Estimated by a model fitted to DFT

formula  method  remark  interfacial work of separation [J/m2]
NiSi(001) deposited on Nb3Se4(10-10)  estimated r2SCAN+rVV10  -  1.89
Ta(100) deposited on YOF(0001)  estimated r2SCAN+rVV10  this method failed a lab check: work of separation  0.99
SnF3(111) deposited on ZnTe(110)  estimated r2SCAN+rVV10  -  0.2
BaMg2Sb2(0001) deposited on cubic CdS(111)B  estimated r2SCAN+rVV10  -  1.04
Au(110) deposited on Co2B(211)  estimated r2SCAN+rVV10  -  3
WC(10-10) deposited on BiI3(01-12)  estimated r2SCAN+rVV10  this method failed a lab check: work of separation  0.52
Mn3Ga(001) deposited on TmTl(111)  estimated r2SCAN+rVV10  -  2.33
CuTe(001) deposited on NaCl(100)  estimated r2SCAN+rVV10  this method failed a lab check: work of separation  0.18
Cmce Ga(111) on Pm-3m CoGa(110)  estimated r2SCAN+rVV10  -  2.26
TaIr3(111) deposited on TiSe2(0001)  estimated r2SCAN+rVV10  -  1.52
ErAs(100) deposited on Pd2B(010)  estimated r2SCAN+rVV10  -  1.78
Rh2P(111) deposited on TiSi2(001) [Cmcm]  estimated r2SCAN+rVV10  -  3.17